Estimates, from a fitted model

For each compound: ML-estimated bandgap [eV]; ML-estimated formation enthalpy [eV atom⁻¹]; ML-estimated shear modulus [GPa]; ML-estimated modulus of compression [GPa]
NaGaSi3Se8, 2.83, -0.72, 13.5, 27.1
Rh0.603Mo0.067Se2, 0.77, -0.43, 38.3, 71
Bi0.02Sb0.98PO5, 4.45, -2.03, 48.6, 81
FeTa2NO5, 1.62, -2.38, 82, 191
AlBi2Te2ICl4, 1.28, -0.89, 9.3, 23.4
Bi2Te2.7S0.3 (R-3m), 0.22, -0.18, 19.1, 36.7
BiPSe2O8, 3.85, -1.45, 27.0, 44.3
Ca2Ga10Ge3Pb3S26, 2.71, -0.90, 20.5, 40.8